Estimated by a model fitted to DFT

We ran ML-predicted DFT-HSE06 on the O-Mg pair (O_i–Mg_Ge) in alpha-quartz GeO2 (remark: shallow levels aren't counted) and found that its E_c − ε(-1/0) is 2.59 eV.
We ran estimated DFT-HSE06 on the Y-Na pair (Y_Sn–Na_Sn) in rutile SnO2 (remark: shallow levels aren't counted) and found that its E_c − ε(-2/-1) is 1.38 eV.
When Se on Si's site next to vanadium (V, which isn't a vacancy) on C's site in 4H-SiC (P63mc) is calculated with ML-estimated DFT-HSE06 (remark: shallow levels aren't counted), the E_c − ε(+1/+2) is 1.9 eV.
We ran ML-estimated DFT-HSE06 on Mn on Al's site next to interstitial N in zinc-blende AlAs (F-43m) (remark: shallow levels aren't counted) and found that its E_c − ε(-1/0) is 1.23 eV.
We ran ML-DFT-HSE06 on the C-B pair (C_O–B_Zr) in m-ZrO2 (remark: shallow levels aren't counted) and found that its E_c − ε(-3/+1) is 1.53 eV.
We ran ML-DFT-HSE06 on the vacancy-Ga pair (V_Ga–Ga_N) in wurtzite GaN (remark: shallow levels aren't counted) and found that its E_c − ε(0/+1) is 1.19 eV.
We ran surrogate DFT-HSE06 on Be on Ga's site next to interstitial Cr in CuAu-I ordered InGaAs2 (P-4m2) (an ordered alloy) (remark: shallow levels aren't counted) and found that its E_c − ε(0/+1) is 0.18 eV.
When the O-C pair (O_i–C_La) in hexagonal La2O3 (P-3m1, #164) is calculated with estimated DFT-HSE06 (remark: shallow levels aren't counted), the E_c − ε(+1/+2) is 4.26 eV.
When the Cu-Re pair (Cu_i–Re_Hf) in monoclinic HfO2 (P21/c, #14) is calculated with ML-predicted DFT-HSE06 (remark: shallow levels aren't counted), the E_c − ε(-3/-2) is 0.28 eV.
We ran ML-predicted DFT-HSE06 on Ag on Zr's site next to F on O's site in HfZrO4 (Pc) (an ordered alloy) (remark: shallow levels aren't counted) and found that its E_c − ε(-4/-2) is 0.1 eV.
When the vacancy-C pair (V_Si–C_O) in ZrSiO4 (I41/amd, #141) is calculated with estimated DFT-HSE06 (remark: shallow levels aren't counted), the E_c − ε(-3/-2) is 1.63 eV.
When the Li-Co pair (Li_i–Co_i) in wurtzite AlN is calculated with estimated DFT-HSE06 (remark: shallow levels aren't counted), the E_c − ε(0/+1) is 1.15 eV.
We ran surrogate DFT-HSE06 on the Se-Ge pair (Se_O–Ge_Ga) in InGaZnO4 (P2/m, #10) (an ordered alloy) (remark: shallow levels aren't counted) and found that its E_c − ε(+1/+2) is 2.55 eV.
When the Na-C pair (Na_i–C_O) in Cu2O (Pn-3m, #224) is calculated with ML-predicted DFT-HSE06 (remark: shallow levels aren't counted), the E_c − ε(-1/0) is 0.86 eV.
When interstitial vanadium adjacent to a substitutional P impurity in diamond cubic Si is calculated with surrogate DFT-HSE06 (remark: shallow levels aren't counted), the E_c − ε(+1/+2) is 0.65 eV.